Within ML-DFT (r2SCAN), Au7W16RuMnZr7 in Cmc21, no. 36 is found to have a bulk modulus B of 215 GPa.

Within ML-r2SCAN+rVV10, K14Cd7SiHg14Se3S28 in I-4, no. 82 is found to have a bulk modulus B of 34 GPa.

Ir4Rh3Co in C2/m, no. 12 was studied in ML-DFT (r2SCAN), where its bulk modulus B equals 314 GPa.

Within ML-DFT (r2SCAN), Fe2ZnGeN4 in Cmce, no. 64 is found to have a bulk modulus B of 176 GPa.

Ni3NbLa6Sr2O9 in C2/m, no. 12 was studied in ML-DFT (r2SCAN), where its bulk modulus B equals 109 GPa.

Fe5V12Sm3Ba3Ge8 in P4/nmm, no. 129 was studied in ML-DFT (r2SCAN), where its bulk modulus B equals 60 GPa.

Within ML-DFT (r2SCAN), Au2RuScZr2 in P4/mmm, no. 123 is found to have a bulk modulus B of 144 GPa.

Cr4V4Mn2Mg4O19 in P-31m, no. 162 was studied in ML-r2SCAN+U, where its bulk modulus B equals 180 GPa.